Estimates for ideal, clean interfaces

Fm-3m Al(110) on Fm-3m NaBr(100) | surrogate r2SCAN+rVV10 (remark: this method failed a lab check: work of separation) | W_sep 0.26 J/m2